Predictions of a model fitted to DFT for materials that may not exist

Compound, Method, Remark, Interface separation energy [J/m²]
Re(0001)/KCl(001) (rock salt type) stack, ML-r2SCAN+rVV10, this method failed a lab check, 0.43
CuPd(110)/YF3(010) (β-YF3 type) stack, ML-r2SCAN+rVV10, this method failed a lab check, 0.47